monoclinic Li5NbO5 (C2/c)
functional: ML-r2SCAN shifted to the HSE06 gap
589 nm refractive index: 1.8